Estimates, from a fitted model

For each compound: ML-estimated bulk modulus B [GPa]; ML-estimated Young's modulus [gigapascals]; ML-estimated thermal conductivity [W/(m K)]
SrPt3S4 (No. 200) is 116, 90, 3.56
B2Nd2Ni5V is 142, 140, 7.0
Nd10S14O is 83, 90, 1.45
GdYO3 is 144, 180, 2.88
ErAl2In6Sb9 is 51, 56, 2.02
Cs4Si23 is 77, 120, 10.6
Ca12Cu17S29 is 64, 70, 3.40
Ru2.86Br3.42O0.58 is 33.0, 41, 1.35
TaCa3 is 26.3, 32, 18.0
Mn3Pb is 58, 90, 3.39
NiB2 is 241, 290, 49.6
GdNbAs3 (No. 57) is 108, 130, 3.97
SrBIO2 (No. 139) is 38.0, 43, 1.86
TaP0.7055F0.1245 is 218, 260, 8.7
CuCoS2 is 98, 90, 7.5
Zn0.98Be0.02Te is 51, 61, 8.4
ZrAs2O7 is 74, 110, 5.6
Be3Al1.95Cr0.05Ge6O18 is 157, 170, 7.7
Al0.1B0.9S is 39.0, 90, 37.4
CsP15 is 18.0, 33, 3.95
Ba0.874Sr0.046Fe4Sb12.04 is 89, 130, 1.94
Cs2TbCo4O7 is 70, 74, 1.92
SrCa2P2 is 41.8, 64, 4.24
Zr0.98Ti0.02GeO4 is 234, 260, 6.8
B3S4 is 15.4, 29, 9.5
RbEuFe4Sb4 (No. 123) is 41.1, 62, 1.87
NbAgS2 is 89, 90, 6.1
NaMg (No. 227) is 16.0, 17, 59
RbScS7P2 is 20.4, 30, 1.13
F3LiOTe is 25.4, 37, 1.00
BiPbS2Br is 36.2, 43, 0.56
Y2ZnO4 is 136, 160, 6.1